formula, theory, remark, work of separation (WoS) [J/m^2]
"P42/mnm RuO2(100) on Pnma NiGe(001), fit 2", ML-r2SCAN+rVV10, this method failed a lab check, 1.91
Pmc2₁ AlGaN₂(100) [wurtzite (11-20)] deposited on P3₁21 BiPO₄(0001), ML-r2SCAN+rVV10, this method failed a lab check, 1.86
P6₃/mmc Cr₂AlC(0001) deposited on Fm-3m Xe(100), ML-r2SCAN+rVV10, this method failed a lab check, 0.20
"P63/mmc BaNiO3(10-10) on P63/mmc WSe2(0001), fit 2", ML-r2SCAN+rVV10, this method failed a lab check, 0.34
Pm-3m ZrRu(110) deposited on Fm-3m Rh(111), ML-r2SCAN+rVV10, this method failed a lab check, 5.22
P-4m2 InGaSb2(100) [zincblende (110)] on P63/mmc WS2(0001), ML-r2SCAN+rVV10, this method failed a lab check, 0.23
Pm-3n V₃Ge(100) deposited on I4₁/amd YPO₄(110), ML-r2SCAN+rVV10, this method failed a lab check, 1.24
R-3m Sr2NI(10-14) on F-43m AlSb(110), ML-r2SCAN+rVV10, this method failed a lab check, 0.67